{"compound": "Ni(111) on BaSO4(100) (baryte structure)", "method": "ML-r2SCAN+rVV10", "remark": "this method failed a lab check", "W_sep [J m-2]": 0.59}
{"compound": "Bi(0001) on PdCoO2(01−12) (delafossite structure)", "method": "ML-r2SCAN+rVV10", "remark": "this method failed a lab check", "W_sep [J m-2]": 0.84}
{"compound": "NiAl(110)/Co-terminated CoSi(111)", "method": "ML-r2SCAN+rVV10", "remark": "this method failed a lab check", "W_sep [J m-2]": 3.09}
{"compound": "Zn(0001) on NaF(110) (rock salt structure)", "method": "ML-r2SCAN+rVV10", "remark": "this method failed a lab check", "W_sep [J m-2]": 0.48}
{"compound": "Na(110)/YVO4(100)", "method": "ML-r2SCAN+rVV10", "remark": "this method failed a lab check", "W_sep [J m-2]": 0.76}
{"compound": "TiN(001)/Pd-terminated PdCoO2(0001)", "method": "ML-r2SCAN+rVV10", "remark": "this method failed a lab check", "W_sep [J m-2]": 3.55}
{"compound": "Pd(111)/SrHfO3(001)", "method": "ML-r2SCAN+rVV10", "remark": "this method failed a lab check", "W_sep [J m-2]": 1.41}
{"compound": "Nb(110)/Ca-terminated CaZrO3(010)", "method": "ML-r2SCAN+rVV10", "remark": "this method failed a lab check", "W_sep [J m-2]": 1.47}
{"compound": "Ta(110)/IrO2(100)", "method": "ML-r2SCAN+rVV10", "remark": "this method failed a lab check", "W_sep [J m-2]": 5.78}
{"compound": "CuPd(110)/ZrSi(111)", "method": "ML-r2SCAN+rVV10", "remark": "this method failed a lab check", "W_sep [J m-2]": 3.58}
{"compound": "Ta(110)/TaN-terminated tungsten carbide-type TaN(10−11)", "method": "ML-r2SCAN+rVV10", "remark": "this method failed a lab check", "W_sep [J m-2]": 4.25}
{"compound": "Ga(010) on RuSi(110) (caesium chloride structure)", "method": "ML-r2SCAN+rVV10", "remark": "this method failed a lab check", "W_sep [J m-2]": 2.43}
{"compound": "Ca(001)/Hf-terminated SrHfO3(101)", "method": "ML-r2SCAN+rVV10", "remark": "this method failed a lab check", "W_sep [J m-2]": 1.34}
{"compound": "Pt3Sn(111) on Ti-ended PbTiO3(100) (tetragonal perovskite structure)", "method": "ML-r2SCAN+rVV10", "remark": "this method failed a lab check", "W_sep [J m-2]": 1.10}
{"compound": "Fe(110)/Ti-terminated Ti2SC(0001)", "method": "ML-r2SCAN+rVV10", "remark": "this method failed a lab check", "W_sep [J m-2]": 4.59}
{"compound": "CuZn(110)/LaPO4(010)", "method": "ML-r2SCAN+rVV10", "remark": "this method failed a lab check", "W_sep [J m-2]": 0.51}
{"compound": "Nb(110)/RuO2(110)", "method": "ML-r2SCAN+rVV10", "remark": "this method failed a lab check", "W_sep [J m-2]": 4.85}
{"compound": "Sc(0001)/Ni2B(101)", "method": "ML-r2SCAN+rVV10", "remark": "this method failed a lab check", "W_sep [J m-2]": 4.55}
{"compound": "Os(0001)/NaCl(001)", "method": "ML-r2SCAN+rVV10", "remark": "this method failed a lab check", "W_sep [J m-2]": 0.45}
{"compound": "CuPd(110)/Li3PO4(110)", "method": "ML-r2SCAN+rVV10", "remark": "this method failed a lab check", "W_sep [J m-2]": 0.62}
{"compound": "Cu(111) on Mo2C(110) (ζ-Fe2N structure)", "method": "ML-r2SCAN+rVV10", "remark": "this method failed a lab check", "W_sep [J m-2]": 3.41}
{"compound": "Cu(111)/corundum-type In2O3(01−12)", "method": "ML-r2SCAN+rVV10", "remark": "this method failed a lab check", "W_sep [J m-2]": 1.69}
{"compound": "CuPd(110)/MgWO4(−111)", "method": "ML-r2SCAN+rVV10", "remark": "this method failed a lab check", "W_sep [J m-2]": 0.87}
{"compound": "Fe(110) on Ni2Si(101) (Co2Si structure)", "method": "ML-r2SCAN+rVV10", "remark": "this method failed a lab check", "W_sep [J m-2]": 4.39}